Task: estimate the ML-r2SCAN+rVV10 shifted to the HSE06 gap result for InH3NF3 in Aem2, orthorhombic.
Answer: V_d 75

Q: What does ML-r2SCAN shifted to the HSE06 gap give for V2Te2O9 in Cc?
A: The V_d is 14.0.